Task: estimate the ML-DFT (r2SCAN) result for Zr₄RhRu (space group No. 123).
Answer: ħω_p 4.10 eV

Task: estimate the ML-DFT (r2SCAN) result for a-Si₀.₇₄Al₀.₁₉Y₀.₀₇Ox (remark: a learned potential made the glass).
Answer: predicted Eg (with band tails) 4.82 eV

Task: estimate the ML-r²SCAN with HSE06 band edges result for a zinc self-interstitial (Znᵢ) in ordered Cd₀.₂Zn₀.₈O (space group No. 119) (in the growth that favours it most) (remark: further charges may be stable).
Answer: E_form (EF at midgap) 0.48 eV

Q: What does ML-r²SCAN+rVV10 give for Sr₂ZnSnSe₅ (space group No. 36)?
A: The effective hole mass is 1.05 mₑ.